Estimates for ideal, clean interfaces

YZn(110)/RbNdS2(10-14) by ML-estimated r2SCAN+rVV10 (remark: this method failed a lab check: work of separation) => W_sep 0.86 J/m^2
LaMg2(110)/Li(110) by ML-estimated r2SCAN+rVV10 => W_sep 1.33 J/m^2
body-centered cubic W(110)/Ti3InN(111) by ML-estimated r2SCAN+rVV10 => W_sep 5.16 J/m^2
InTe(110)/TiO2(100) [P4_2/mnm] by ML-estimated r2SCAN+rVV10 (remark: this method failed a lab check: work of separation) => W_sep 0.51 J/m^2
Al-terminated Ti2AlC(0001) covered by Ce(001) by ML-estimated r2SCAN+rVV10 (remark: this method has passed no lab check, and failed one on pairs that react) => W_sep 2.43 J/m^2
I4/mcm Hf2Si(211) on P6/mmm YCo5(10-10) by ML-estimated r2SCAN+rVV10 => W_sep 4.57 J/m^2
YB2(10-11)/Sb2S3(100) by ML-estimated r2SCAN+rVV10 (remark: this method failed a lab check: work of separation) => W_sep 2.12 J/m^2
tetragonal BaTiO3(100)/BaTe3(001) by ML-estimated r2SCAN+rVV10 => W_sep 0.36 J/m^2